Approximate values from a learned model

According to ML-r2SCAN+rVV10, PSr3Zn (space group C2/m, #12) has a ratio of bulk modulus to shear modulus of 2.11. According to ML-r2SCAN+rVV10, against HSE06's band edges, a P-on-S substitution in HgMg2S5Zn2 (space group C2, #5) has an energy separation between the deepest defect level and the nearest band edge of 1.12 eV.